Estimated by a model fitted to DFT

surrogate r2SCAN+rVV10 run on NbB2(10-11) on Pt(110) finished: work of interfacial separation = 4.2 J/m2
surrogate r2SCAN+rVV10 run on K(100) on hexagonal ZnS(10-10) [4H polytype] (remark: this method failed a lab check: work of separation) finished: work of interfacial separation = 0.6 J/m2
surrogate r2SCAN+rVV10 run on SrBiO3(10-1) on hexagonal MoS2(0001) finished: work of interfacial separation = 0.4 J/m2
surrogate r2SCAN+rVV10 run on Co2MnSi(110) on BaCu2O2(001) (remark: this method failed a lab check: work of separation) finished: work of interfacial separation = 1.6 J/m2
surrogate r2SCAN+rVV10 run on SiC(110) (F-43m) on WSe2(0001) finished: work of interfacial separation = 0.4 J/m2
surrogate r2SCAN+rVV10 run on WSi2(101)–Al(111) interface (remark: this method has passed no lab check, and failed one on pairs that react) finished: work of separation (WoS) = 2.4 J/m2
surrogate r2SCAN+rVV10 run on AlF3(11-20) on CdSnAs2(110) finished: work of interfacial separation = 0.4 J/m2
surrogate r2SCAN+rVV10 run on Pnma SrRuO3(100) on Pm-3m ScAl3(110) finished: work of interfacial separation = 3.3 J/m2